For comparison, NiF (nickel monofluoride) has an ML-estimated electrical resistivity of 16.3 μΩ cm. For comparison, Co3NiN has an ML-estimated electrical resistivity of 103 μΩ cm. CrGa$_2$ displays an ML-estimated resistivity of 145 μΩ·cm.